{"compound": "Ti4Mn3AuN6", "space_group": "P-4m2", "method": "ML-DFT-r2SCAN", "plasma energy ħω_p [eV]": 2.8}